Neural-network predictions for known or invented materials (not first-principles results):

ML-r²SCAN+rVV10 run on monoclinic Al4AuBiHf (space group Pm, No. 6) finished: formation energy = -0.3 eV per atom
ML-r2SCAN run on monoclinic F8GeKNa2 (space group P2/m, No. 10) finished: formation energy = -2.7 eV per atom
ML-r2SCAN run on Zn2Ti3N5 (space group Immm) finished: formation energy = -1.1 eV per atom
ML-r2SCAN run on monoclinic C3N3Nb8Sb4 (space group Cm, No. 8) finished: formation energy = -0.7 eV per atom